Estimates, from a fitted model

For each compound: ML-estimated band gap [eV]; ML-estimated highest phonon frequency ω_max [cm⁻¹]; ML-estimated average volume per atom [Å³]; ML-estimated total thermal conductivity [W/(m K)]; ML-estimated volume modulus [GPa]
AgTe2In3As2 0.35 218 30 1.8 46.4
Cd<sub>0.9</sub>Ca<sub>0.1</sub>O 2.7 498 13.6 3.5 134
Mg<sub>0.02</sub>Cd<sub>0.98</sub>Te 1.6 186 33 3.4 41.2
Rb<sub>2</sub>PdCl<sub>4</sub> 1.9 328 32 1.1 13.6
ErNi0.912Pd0.048Sb 0.12 192 21 3.1 100
Li<sub>2</sub>Cu<sub>2</sub>SiS<sub>4</sub> 3.3 565 17.2 1.9 65
Na<sub>1.94</sub>Tl<sub>0.06</sub>Sn<sub>2</sub>Hg<sub>3</sub>S<sub>8</sub> 2.4 371 26 0.75 26.2
Tl<sub>2</sub>Sn<sub>0.2</sub>Ge<sub>0.8</sub>As<sub>2</sub>S<sub>6</sub> (P-3) 1.9 415 25 0.62 22.5
CsGeB2.55In0.45O7 (Pna21) 5.1 1409 13.7 2.2 57
Sr2PtO4 1.8 634 14.0 2.8 130
AlBBaCl2O3 7.1 1391 18.0 2.3 43.6
Cu0.1Pb0.9O2 1.8 669 13.8 4.3 134
Er2(CrO4)3 2.4 999 14.9 3.4 57
ZnInN3 1.8 982 12.5 13 137
CuInS0.9Se1.1 1.2 307 23 3.9 61
HSe<sub>2</sub>Dy 2.3 1507 22 2.2 38.7
CsTb<sub>8.5</sub>Sm<sub>0.5</sub>Cd<sub>4</sub>S<sub>18</sub> 2.4 342 25 1.6 65
Ca<sub>5</sub>Al<sub>6</sub>Fe<sub>2</sub>Ge<sub>6</sub>O<sub>29</sub> 3.6 914 11.6 2.9 128
NiMo0.96Cr0.04O4 1.8 930 11.8 3.4 126
Cu<sub>1.95</sub>Na<sub>0.05</sub>SnS<sub>3</sub> 1.1 362 20 2.0 67
O2P2S 4.1 1019 18.9 3.6 10.4
Na<sub>5</sub>GeP<sub>3</sub> 1.6 362 23 1.8 29.7
LiBePO<sub>4</sub> (P2<sub>1</sub>/c) 8.5 1148 9.8 6.3 83
Cs2AlInSe4 2.9 383 35 0.65 16.7
CsHoTe4 1.0 184 37 0.79 28.5
Li<sub>2</sub>Er<sub>2</sub>Ge<sub>0.08</sub>Si<sub>0.92</sub>O<sub>6</sub> 6.5 922 11.2 2.5 122
Cu<sub>2.08</sub>K<sub>0.02</sub>Zn<sub>1.02</sub>Ge<sub>0.77</sub>Si<sub>0.2</sub>Se<sub>4</sub> 1.5 363 22 2.0 67
Fe1.984P0.0095O2.98Se0.02 2.2 671 10.2 9 206
Cu<sub>2</sub>CdSn<sub>0.68</sub>W<sub>0.32</sub>S<sub>4</sub> 1.5 402 21 1.5 66
Sr<sub>0.94</sub>Co<sub>0.06</sub>O 3.8 359 16.8 3.2 96
Ba<sub>2</sub>Na<sub>2</sub>CoSe<sub>2</sub>O<sub>2</sub> (I4/mmm) 1.8 502 22 1.4 46.9
Sr3Bi4S9 1.1 263 26 0.9 45.1